However they are worded, all statements below give machine-learned estimates of the named method's results, not calculations or measurements. Some random noise has been added.

Surrogate HSE06 predicts the pair binding energy (energy of the isolated neutral defects minus that of the neutral pair) for the nearest-neighbour pair of the Ta-on-Ge substitution and Li at a site normally held by Ge in germanium to be about 2.5 eV.
Based on surrogate HSE06, the incremental interstitial binding energy for interstitial Zr trapped by the As4V cluster in Si (remark: all defects neutral) is estimated at 1.6 eV.
Surrogate r2SCAN work of separation after relaxation for TiN(001) deposited over H at 2/3 monolayer coverage on Ru-ended RuSi(111) (caesium chloride structure) (remark: not checked against measurements): about 0.8 J/m².
Property: interfacial work of separation (both surfaces relaxed, impurity retained by the one that binds it more strongly); system: the Sb(0001)/W2C(111) (ζ-Fe2N structure) interface with Zr impurities at 5.4e14 cm⁻² (remark: this method has passed no lab check, and failed one on pairs that react); surrogate r2SCAN+rVV10 value: 2.9 J/m2.
The predicted interfacial dopant segregation energy for interstitial Ni at an interface site in the Ni3Ge/Si(001) stack (remark: an idealized interface), using surrogate r2SCAN, is about -1.6 eV.
In the case of the S_i defect with Cl substituting for O as its nearest neighbour in cuprite Cu2O (remark: all defects neutral), the pairwise binding energy from surrogate HSE06 is 2.7 eV.
The surrogate r2SCAN+rVV10 number for the relaxed separation energy per unit area of Sn(100) deposited over 0.88 ML of Cl on TaN(110) (rock salt structure) (remark: this method has passed no lab check, and failed one on pairs that react) is about 0.79 J/m².
As for the nearest-neighbour pair of the Cr interstitial and Cd occupying one Ge site in rutile GeO2, the neutral binding energy (referenced to the two isolated neutral defects, positive if pairing is favoured) with surrogate HSE06 comes out at about 5.5 eV.
The entry for one N atom in an interstitial position at the boundary between Si(001) and a film of Y2In (relaxed from COD 1539401) (remark: an idealized interface) records the surrogate r2SCAN segregation energy (best interface site versus semiconductor bulk, negative values favour pile-up) as about -3.05 eV.
System: the 1NN complex of an extra Au atom between lattice sites with the As-on-Hf substitution in monoclinic HfO2; functional: surrogate HSE06; defect binding energy (pair and separate parts all uncharged, positive means bound): about 4.1 eV.
We consider SiGe, ordered as zinc blende (the real alloy is random) containing N substituting for Ge and the La-on-Si substitution as nearest neighbours, for which the surrogate HSE06 binding energy (cost of moving the two defects far apart, all species neutral) is 4.1 eV.
For the defect in Si (Fd-3m) made by adding one Zr atom in an interstitial position to the S2V complex, the interstitial binding energy (relative to the existing neutral cluster and a distant neutral interstitial, positive if bound) at the surrogate HSE06 level of theory is 2.8 eV.
Note that the surrogate HSE06 total complex binding energy (summed formation energies of the neutral constituents minus that of the neutral cluster) for the vacancy-centred SeP3V cluster in Ge (Fd-3m) is 6.82 eV.
Density functional theory with surrogate HSE06 puts the neutral-state binding energy for a complex of the Sb_O substitutional defect and vanadium at a site normally held by Sn at nearest-neighbour separation in SnO (P4/nmm) at 0.6 eV.
Within surrogate r2SCAN+rVV10, the relaxed separation energy per unit area for Sb(0001) bonded to ZrO2-ended cubic perovskite-type BaZrO3(001) with an amount of B equivalent to 0.88 ML in between (remark: this method failed a lab check: a work of adhesion's change between two substrates) comes to 0.5 J/m2.
Next is a single O vacancy directly beside the S-on-O substitution in TiO2 (P42/mnm), where surrogate HSE06 puts the pair binding energy (neutral charge states, negative if unbound) at 0.7 eV.
Estimated work of separation after relaxation for an overlayer of Cu(001) on V2C(111) (ζ-Fe2N structure) with an amount of F equivalent to 1/4 ML at the buried interface (remark: this method has passed no lab check, and failed one on pairs that react) (surrogate r2SCAN+rVV10): about 1.4 J/m2.
Within surrogate HSE06, the binding energy (separated minus paired, all defects neutral) for an extra Ta atom between lattice sites next to the W_i defect in SiGe (F-43m) comes to 0.9 eV.
